Estimates, from a fitted model

For each compound: ML-estimated Debye temperature θ_D [K]; ML-estimated elastic modulus [GPa]
La(SbRh)2 (P4/nmm) 250 116
CdGeAsSb 220 62
NbPPd 340 207
tetragonal MgCaS (I41md, no. 109) 410 77
Be20V2Sc 960 277
Be2MgGe3As6 370 102
Ga2YSi2 350 108
GdFeIn 240 96
Ga3EuB 290 109
Ba0.85Ir4As4.8Si7.2 340 173
Pd0.65Rh0.35 350 207
Mo5GeB2 480 361
MgSe0.1O0.9 790 253
KCeSi2Ge2Co2 320 118
RuW2O8 350 132
Os3GdP2 320 240